Predictions of a model fitted to DFT for known or invented materials (not calculations):

Within ML-r2SCAN+rVV10, the (20-1) Yb5P8 surface (#12) is found to have a surface energy of 1.02 J/m².